Within ML-GGA-PBEsol, Ta5Sn4MoC2 (P63/mmc) is found to have a formation energy of -0.29 eV per atom.
Within ML-GGA-PBEsol, Ca2Ni3B4Au (No. 189) is found to have a formation energy of -0.34 eV per atom.
Within ML-HSE, SnTi7O16 (Fm-3m) is found to have a formation energy of -2.93 eV per atom.
Within ML-r²SCAN, Pt4Ni5CoMnHf (No. 123) is found to have a formation energy of -0.40 eV per atom.
Within ML-r²SCAN, Ni3CoIn4NbLa3 (No. 216) is found to have a formation energy of -0.31 eV per atom.
Ga2La4N (No. 139) was studied in ML-r²SCAN, where its formation energy equals -0.80 eV per atom.
Within ML-r2SCAN+rVV10, C4O2SBr4 (Cm) is found to have a formation energy of -0.15 eV per atom.
AgRh2Mg2 (No. 63) was studied in ML-r²SCAN, where its formation energy equals -0.28 eV per atom.
Within ML-r2SCAN+rVV10, Ca9Cd6Ag10I40 (Cm) is found to have a formation energy of -1.01 eV per atom.
Sn5Al3Cu5Os3Ta8Mg3 (No. 160) was studied in ML-r²SCAN, where its formation energy equals -0.21 eV per atom.
Sn2W (No. 180) was studied in ML-r2SCAN+rVV10, where its formation energy equals 0.26 eV per atom.
Y8CAs3S4 (No. 166) was studied in ML-r2SCAN+rVV10, where its formation energy equals -1.94 eV per atom.
Within ML-r2SCAN+rVV10, C28H28Br6Fe2N4O2Se2 (P-1) is found to have a formation energy of -0.13 eV per atom.
Ho4CoSiGeBi (P3m1) was studied in ML-r²SCAN, where its formation energy equals -0.76 eV per atom.
Within ML-r2SCAN+rVV10, BiIn3 (No. 122) is found to have a formation energy of 0.08 eV per atom.
LiCdN3O6 (No. 146) was studied in ML-r²SCAN, where its formation energy equals -0.70 eV per atom.